Approximate values from a learned model for materials that may not exist:

Compound  Space group  Theory  Energy at which direct absorption first reaches 1 per micrometre [eV]
CaB2Se4  No. 157  ML-r²SCAN shifted to the HSE06 gap  3.2
KRbAlGaP4O16  P21/c  ML-r²SCAN+U shifted to the HSE06 gap  6.0
NaCeSe2  No. 166  ML-r²SCAN+rVV10 shifted to the HSE06 gap  3.1
Cu4Y2O7  No. 1  ML-r²SCAN shifted to the HSE06 gap  2.7
(H3O)(HBr)Br  No. 14  ML-r²SCAN+rVV10 shifted to the HSE06 gap  5.3
Cs2NaErBi2  No. 72  ML-r²SCAN shifted to the HSE06 gap + spin-orbit coupling  1.5
Rb2CsVO4  Imm2  ML-r²SCAN+rVV10 shifted to the HSE06 gap  5.4
MnBi3(SiO4)6  No. 1  ML-r²SCAN+U shifted to the HSE06 gap  2.5
Sr2V9GeTe4Se8  No. 36  ML-r²SCAN+rVV10 shifted to the HSE06 gap  1.2
Cd3(AsO4)2  No. 14  ML-r²SCAN+rVV10 shifted to the HSE06 gap  4.2
CaGa2Fe2Co3O12  No. 9  ML-r²SCAN+U shifted to the HSE06 gap  1.9
Sr2ZnWN4  Pmn21  ML-r²SCAN shifted to the HSE06 gap  3.3
KCu7CdO2(SeO3)2Br9  C2/m  ML-r²SCAN shifted to the HSE06 gap  2.4
TlCl  No. 225  ML-r²SCAN shifted to the HSE06 gap  3.0
C22H30NbFe12O8  P-1  ML-r²SCAN+rVV10 shifted to the HSE06 gap  2.0
KRbNaBiSe3  P-1  ML-r²SCAN shifted to the HSE06 gap + spin-orbit coupling  2.2